* 1L α-In₂Se₃ (octahedral In down) contacted by Ag(100): ML-r2SCAN+rVV10 ideal work of separation (unrelaxed) 0.91 J/m^2
* Y3Si5 on 4H-SiC(0001): ML-r2SCAN with HSE06 band edges (remark: this method failed a lab check) electron barrier height 1.09 eV